Surrogate-model predictions for known or invented materials (not first-principles results)

1. a-Ba24Ge29Se47: ML-DFT (r2SCAN) (remark: a learned potential made the glass) static dielectric constant 15.8
2. a-Lu0.56Nb0.25Al0.19O1.75: ML-DFT (r2SCAN) (remark: a learned potential made the glass) static dielectric constant 16.2
3. amorphous Ge41Ga11Se48: ML-DFT (r2SCAN) (remark: a learned potential made the glass) static dielectric constant 19.8
4. amorphous Sb56B44 oxide: ML-DFT (r2SCAN) (remark: a learned potential made the glass) static dielectric constant 10.6
5. a-Au3H34N16Si47 (density 2.419 g/cm³): ML-DFT (r2SCAN) (remark: a learned potential made the glass) static dielectric constant 12.1
6. a-Ga0.91Sn0.09O1.545: ML-DFT (r2SCAN) (remark: a learned potential made the glass) static dielectric constant 11.6
7. a-B33C19H8Lu40 (density 2.275 g/cm³): ML-DFT (r2SCAN) (remark: a learned potential made the glass) static dielectric constant 15.5
8. a-HfZrOxNy (Hf:Zr = 77:23, O:N = 79:21): ML-DFT (r2SCAN) (remark: a learned potential made the glass) static dielectric constant 23.1